Estimates, from a fitted model

Columns: ML-estimated band gap [eV]; ML-estimated mean atomic volume [Å³]; ML-estimated formation enthalpy [eV per atom]; ML-estimated Debye temperature Θ_D [K]; ML-estimated highest phonon frequency [cm⁻¹]
NaSnC3N3O is 3.9 17.7 -0.19 210 2300
RhAg(MoO4)2 is 1.7 12.3 -1.53 320 890
Ag2MgP1.92Zr0.08S6 is 2.5 21 -0.58 240 600
K2MgGeS4 is 3.6 25 -1.27 260 440
MgLi2SnSe4 is 2.3 25 -1.07 230 360
GeSnO3 is 2.8 15.0 -1.74 320 720
KGe3SbSe8 is 1.9 28 -0.46 170 310
NdReTeO8 is 2.7 14.2 -2.03 330 970
AlCrS2 is 1.2 17.3 -1.02 390 450
CaHgGeS4 is 2.9 23 -0.95 230 420
K3La0.06Nd0.94Si6O15 is 6.6 14.8 -3.11 470 1100
Zr0.3P1.7S5 is 2.6 26 -0.48 220 650
Eu2Ti6In2Rh2O21 is 2.0 11.0 -2.81 530 790
SrAgCO3F is 4.2 14.3 -2.12 280 1500
Cs2MgNbCl9 is 3.1 29 -1.94 160 400
Cu0.9Zn0.1F2 is 3.8 11.6 -1.92 360 580
P3221 Si0.04Ge0.96O2 is 5.6 13.3 -1.98 370 990
CsSb7S11 is 1.7 26 -0.40 200 350
Mn0.94Fe0.06Al2O4 is 4.6 9.9 -3.11 700 780
BaHgGeS4 is 3.1 26 -1.04 200 430
Cs2Fe4GeO9 is 2.3 15.6 -1.84 350 850
GdRhO3 is 1.7 11.6 -2.45 410 640
GeSe0.95S0.05 is 1.2 23 -0.28 220 260
Sb2Te1.5Se1.5 is 0.37 29 -0.20 180 180
YS0.15P0.85O4 is 8.1 12.1 -3.29 530 1100
S0.89Te0.11 is 2.2 26 -0.02 180 460
NaWCO5 is 3.8 12.8 -1.94 330 1500
Pmm2 In4GaTe3As3 is 0.8 30 -0.38 200 240
In1.8Ag0.1S2.9 is 2.1 23 -0.71 240 360
F-43m Zn0.39Cd0.61Te is 1.8 31 -0.53 180 180
Sr2HgS3 is 2.6 26 -1.67 230 300
TlTbS2 is 2.0 26 -1.67 210 250